formula; space group; functional; remark; result
junction between BaxSr1−xTiO3 (x = 0.5) and NaSbO3 on LaAlO3(001); -; an ML model of a dielectric-dependent hybrid + SOC; this method failed a lab check; hole barrier from the first layer into the second 1.40 eV
KCuS4; P212121, no. 19; ML-DFT-r2SCAN; -; electronic permittivity by r2SCAN 5.24